Estimates, from a fitted model

# ML-estimated shear modulus [GPa]; ML-estimated bulk modulus [GPa]; ML-estimated volume per atom [Å^3]; ML-estimated enthalpy of formation from the elements [eV/atom]; ML-estimated fusion temperature [kelvin]
Li0.8Ti0.2 | 7.4 19.0 20.7 0.04 568
Mo5GeBi2 | 74 169 17.69 0.07 1665
Ag3Sn5P6 | 30.9 63 22.0 -0.12 931
FeMg | 39.7 72 16.09 0.06 1208
AlB2Rh2 | 102 222 10.68 -0.56 1702
LiB11H12N | 10.7 19.1 9.13 -0.28 613
Ti2InC0.8As0.2 [P63/mmc] | 90 138 15.38 -0.73 2056
SMo2 | 65 163 15.54 -0.40 1775
Os0.92Hf0.08 | 218 372 14.57 -0.12 3162
Mg2Tl4SiSe6 | 10.8 24.0 27.6 -0.74 896
K2Co3V2S8(SH)2 | 12.1 23.1 20.8 -0.80 987
AlZn2 | 35.6 80 15.51 -0.07 765
Cl3OAs | 5.7 9.3 24.6 -0.81 288
TiAs0.4P1.6O3Cl8 | 6.3 10.3 24.1 -1.58 398
SrSnF4 | 20.1 33.9 16.10 -3.23 859
Zr0.75Ti0.25N0.935 [Fm-3m] | 163 237 11.55 -1.89 3147
BaRbF3 | 17.4 38.0 22.0 -3.64 1299
Co1.35Cu0.45O | 57 159 10.45 -0.83 1438
Ti3Si0.79Ge0.21C2 | 138 180 12.04 -0.90 2482
La2B3 [Cmcm] | 63 93 16.48 -0.49 1940
MnZnNiS4 | 30.8 77 17.67 -0.72 1191
RbBa2IO6 | 32.0 77 16.72 -2.03 1649
LaAs2Si2 | 44.5 75 22.4 -0.71 1551
Ca2GeH2O5 | 28.8 58 12.43 -2.37 1319
Dy3CsCl10 | 11.7 23.9 28.4 -2.59 965
Ta4Ti7Ge8 | 92 158 16.14 -0.64 2050
CuO13WYb6 | 66 155 12.55 -3.21 2218
ZrAlAg4 | 44.7 111 17.56 -0.20 1279
SrSnS3 | 28.3 59 23.0 -1.32 1213
K4CaMo3O12 | 17.6 34.9 16.99 -2.35 1161
Nb0.8Mo1.2C | 143 283 12.57 -0.39 2652
SrNd2Fe2O7 | 74 156 12.74 -2.89 1975